Machine-learning estimates, not calculations

At the ML-estimated HSE06 level, a single Ti atom replacing Ga and Sc substituting for Ga side by side in zinc-blende GaAs shows a binding energy (positive if they attract) (Fermi level at the valence band's top) of 0.05 eV. According to ML-predicted HSE06, O on C's site next to interstitial C in C in Fd-3m has a binding energy, neutral complex from neutral partners of 5.34 eV. According to surrogate HSE06, the nearest-neighbour pair of a single Na atom replacing Mo and one Cl atom in place of a host S atom in bulk 2H-MoS2 has a pair binding energy at total charge 0 of 1.5 eV. At the ML-predicted HSE06 level, a complex of Hf at a site normally held by Ga and F on the O sublattice at nearest-neighbour separation in crystalline InGaZnO4, with Ga and Zn ordered in rows shows a binding energy evaluated at mid-gap of -0.3 eV.